1. Er2Pt/SiGe (110) metal-semiconductor junction: ML-r²SCAN with HSE06 band edges (remark: this method failed a lab check; 4f levels left out) electron barrier 0.59 eV